ML estimates (not calculations).

AsCo₂O₅ (C2/c, no. 15)
functional: ML-HSE06 hybrid DFT
electronic permittivity: 5.19

LaPt₂Si₂ (100) (P4/nmm, no. 129)
functional: ML-r2SCAN+rVV10
surface energy: 1.54 J/m2

BrFTl (Pm, no. 6)
functional: ML-r2SCAN+rVV10
mean electron effective mass: 0.83 m_e

SrTiO₃/AgTaO₃ heterojunction grown on BaSnO₃(001)
functional: an ML model of a dielectric-dependent hybrid + SOC
remark: this method failed a lab check
electron barrier from the first layer into the second: 0.20 eV

AgPt₃Sr (P2₁/m, no. 11)
functional: ML-r2SCAN meta-GGA
plasma frequency: 3.10 eV

1T'-MoTe₂ (001) on an AlAs (110) substrate
functional: ML-r2SCAN+rVV10 with HSE06 band edges
remark: this method failed a lab check
electron barrier: 0.96 eV

MnH₆C₄O₅ (111̄) (C2, no. 5), from the bulk band edges
functional: ML-r2SCAN+U
ionization energy: 5.85 eV

Pm-3m ZrIr3(111) on Pa-3 PtAs2(100)
functional: ML-r2SCAN+rVV10 with HSE06 band edges
remark: this method failed a lab check
electron barrier: 0.25 eV

a-La₀.₈₂Al₀.₁₈O₀.₆₁₄N₀.₅₉
functional: ML-r2SCAN meta-GGA
remark: a learned potential made the glass
static dielectric constant: 27.4

Fm-3m CaSe(100) on Pca21 HfO2(100)
functional: ML-r2SCAN+rVV10 with HSE06 band edges
valence offset (film less substrate): 2.99 eV

Nb₅Ta₂ (103) (I4/mmm, no. 139)
functional: ML-r2SCAN+rVV10
work function: 4.15 eV

In₄O₁₂Sn₃ (P1, no. 1)
functional: ML-r2SCAN meta-GGA
hole mass: 8.5 m_e

Ag₂BeS₄Si (Pmn2₁, no. 31), Ag/Be site exchange, charge: 0
functional: ML-r2SCAN meta-GGA
energy to exchange two nearby atoms: 0.53 eV

Cd₀.₂₅Mg₀.₇₅S₀.₆₂₅Se₀.₃₇₅/GaSb heterojunction grown on In₀.₂₅Al₀.₇₅As(001)
functional: ML-HSE06 + SOC
remark: this method failed a lab check
hole barrier from the first layer into the second: -2.49 eV

magnesium selenate (MgSeO₄) (Cmcm, no. 63), point defect Hᵢ
functional: ML-HSE06 hybrid DFT
remark: further charges may be stable
transition level above valence band (+1/0): 3.56 eV

Al₄CuInS₈ (110) (F4̄3m, no. 216), from the bulk band edges
functional: ML-HSE06 hybrid DFT
ionization energy: 6.45 eV